A fitted model's guesses.

## Zn (0001) on top of TiSi₂ (010) (C54 type)
ML-r2SCAN+rVV10 results
remark: this method failed a lab check
work of separation: 1.84 J/m²

## MgZnSn2F12 in R-3
ML-r2SCAN and HSE06 results
electronic permittivity: 2.09

## β-AlIn0.5Ga0.5O3/β-Al0.5In0.25Ga1.25O3 on β-Al0.5Ga1.5O3(001)
an ML model of a dielectric-dependent hybrid+SOC results
remark: this method failed a lab check
electron barrier from the first layer into the second: 0.10 eV

## HfBaAlH(001) surface in P4/nmm
ML-GGA-PBEsol results
work function: 2.07 eV

## Tb₃Cu₅GeTe₉(010) surface in Cm
ML-r2SCAN+rVV10 results
surface energy: 0.58 J/m2

## junction between CdS₀.₃₁₂₅Se₀.₆₂₅Te₀.₀₆₂₅ and Hg₀.₁₂₅Zn₀.₆₂₅Cd₀.₂₅S₀.₁₈₇₅Te₀.₈₁₂₅ grown on CdTe(001)
ML-HSE06+SOC results
remark: this method failed a lab check
electron barrier from the first layer into the second: 0.42 eV

## PdBi₂–SnSe₂ monolayer interface
ML-r2SCAN+rVV10 with HSE06 band edges results
remark: this method failed a lab check
electron barrier: 0.08 eV

## amorphous As69Mg23Al8 oxynitride with 21% N
an ML model of a learned potential results
density: 3.81 g/cm³

## Pnma NiSi(001) on F-43m InP(100)
ML-r2SCAN+rVV10 results
remark: this method failed a lab check
work of separation: 2.06 J/m²

## Al3Sc(111) on In2O3(110) (bixbyite structure)
ML-r2SCAN+rVV10 results
remark: this method failed a lab check
work of separation: 1.97 J/m²

## Nb₄GeC₂(131) surface in Cmcm
ML-r²SCAN results
surface energy: 2.18 J/m2

## In₈SbP₇ in P3m1
ML-r2SCAN+rVV10 results
bulk modulus: 66 GPa